Neural-network predictions for possibly hypothetical materials

intermetallic Sr3In2Mg4 in #12; ML-r2SCAN; unscreened plasma energy (minimum over polarisation directions): 2.50 eV
intermetallic Ca2Cu7Ga in #115; ML-r2SCAN; unscreened plasma energy (minimum over polarisation directions): 4.84 eV
La2MnZnN in P4/mmm; ML-r2SCAN; unscreened plasma energy (minimum over polarisation directions): 2.74 eV
Dy2Hg3Sn3 in Pmmm; ML-r2SCAN; unscreened plasma energy (minimum over polarisation directions): 5.32 eV
intermetallic La4Ni2Pt5 in #10; ML-r2SCAN; unscreened plasma energy (minimum over polarisation directions): 2.55 eV
Mg6In9NiSe3 (magnesium indium nickel selenide) in #189; ML-r2SCAN; unscreened plasma energy (minimum over polarisation directions): 3.04 eV
N5 O1 Ti6 in #12; ML-r2SCAN; unscreened plasma energy (minimum over polarisation directions): 4.22 eV
intermetallic ZrV5Mo6 in #71; ML-r2SCAN; unscreened plasma energy (minimum over polarisation directions): 6.04 eV
intermetallic Sr2LaIn3 in #59; ML-r2SCAN; unscreened plasma energy (minimum over polarisation directions): 1.81 eV
intermetallic Sc2Mn4GaAl in #164; ML-r2SCAN; unscreened plasma energy (minimum over polarisation directions): 1.63 eV
As1 Bi1 Fe1 O6 in #163; ML-r2SCAN; unscreened plasma energy (minimum over polarisation directions): 1.53 eV
BaCa12 in I4/mmm; ML-r2SCAN; unscreened plasma energy (minimum over polarisation directions): 2.93 eV